# Output of a DFT surrogate for materials that may not exist (not calculations)

When tristrontium tungstate (Sr<sub>3</sub>WO<sub>6</sub>) (space group Cmc2<sub>1</sub>) is calculated with ML-r²SCAN, the electron m* (∥ c) is 1.5 m_e. When Ge2MoS7 (space group P2) is calculated with ML-r2SCAN+rVV10, the electron m* (∥ c) is 2.0 m_e. When Pb2(BF4)F3 (space group P2/c) is calculated with ML-r2SCAN+rVV10, the electron m* (∥ c) is 0.9 m_e. We ran ML-r2SCAN+rVV10 on Na<sub>3</sub>ICl<sub>2</sub> (space group Immm) and found that its electron m* (∥ c) is 0.3 m_e. We ran ML-r²SCAN on MgHg<sub>2</sub>CdF<sub>8</sub> (space group I-4m2) and found that its electron m* (∥ c) is 0.5 m_e. When Mg<sub>2</sub>ZrO<sub>4</sub> (space group P-4m2) is calculated with ML-r²SCAN, the electron m* (∥ c) is 1.5 m_e. We ran ML-r2SCAN+U on Co<sub>2</sub>Ti<sub>3</sub>P<sub>6</sub>TeO<sub>24</sub> (space group R3) and found that its electron m* (∥ c) is 20 m_e. We ran ML-r²SCAN on lanthanum niobate (LaNbO<sub>4</sub>) (space group Pnna) and found that its electron m* (∥ c) is 1.7 m_e.